Within ML-DFT (r2SCAN), Zn3V2O8 (space group R-3m) is found to have a mean electron mass of 4.8 m_e. CaYAgTe3 (space group Cmcm) was studied in ML-DFT (r2SCAN), where its hole mass equals 0.47 m_e. Bi and Sb on each other's sites in BiSb7Se12 (space group C2/m) (charge: 0) was studied in ML-r2SCAN+rVV10, where its energy to exchange two nearby atoms equals -0.07 eV. Within ML-r2SCAN+rVV10 with HSE06 band edges, α-Ga (100) deposited on trigonal CaMg2Sb2 (0001), coincidence cell 3 (remark: this method failed a lab check) is found to have an electron barrier of 0.95 eV. amorphous S48La33Al19 oxynitride with 10% N was studied in an ML model of a learned potential, where its density equals 4.18 g/cm³. Ge2Ta4N3 (space group P-6m2) was studied in ML-hybrid DFT (HSE06), where its estimated band gap equals 0.00 eV. TcMoCl6 (space group R-3m) was studied in ML-r2SCAN+rVV10 (remark: without LO-TO splitting), where its top optical phonon equals 359 cm-1. Within ML-r2SCAN+rVV10 with HSE06 band edges, Sb(0001) on Al2O3(11−20) (corundum structure) is found to have an electron barrier of 3.26 eV.